TlBaHfTaO6 (F-43m) / ML-DD-r²SCANH with spin-orbit coupling / DD-r2SCANH minimum direct gap minus fundamental gap: 0.00 eV
BiB3O6 (C2) / ML-DD-r²SCANH with spin-orbit coupling / DD-r2SCANH minimum direct gap minus fundamental gap: 0.41 eV
CdSi6Ag2P2 (P2_1/c) / ML-DD-r²SCANH with spin-orbit coupling / DD-r2SCANH minimum direct gap minus fundamental gap: 0.10 eV
KNa3Gd2Sc2S8 (P2/m) / ML-DD-r²SCANH with spin-orbit coupling / DD-r2SCANH minimum direct gap minus fundamental gap: 0.03 eV
Mg4B6O12Te (P-1) / ML-DD-r²SCANH with spin-orbit coupling / DD-r2SCANH minimum direct gap minus fundamental gap: 0.03 eV
Cd2OTe (I-42d) / ML-DD-r²SCANH with spin-orbit coupling / DD-r2SCANH minimum direct gap minus fundamental gap: 0.01 eV
ZnHfSeO6 (P312) / ML-DD-r²SCANH with spin-orbit coupling / DD-r2SCANH minimum direct gap minus fundamental gap: 0.06 eV
Cd3Te2S (P-3) / ML-DD-r²SCANH with spin-orbit coupling / DD-r2SCANH minimum direct gap minus fundamental gap: 0.00 eV
VO(PO4) (Cc) / ML-DD-r²SCANH with spin-orbit coupling / DD-r2SCANH minimum direct gap minus fundamental gap: 0.04 eV
RbKF2 (P6_3/mmc) / ML-DD-r²SCANH with spin-orbit coupling / DD-r2SCANH minimum direct gap minus fundamental gap: 0.00 eV
Sr2Zr3Hg3OF16 (I4/m) / ML-DD-r²SCANH with spin-orbit coupling / DD-r2SCANH minimum direct gap minus fundamental gap: 0.06 eV
Zn4O3S (R3m) / ML-DD-r²SCANH with spin-orbit coupling / DD-r2SCANH minimum direct gap minus fundamental gap: 0.00 eV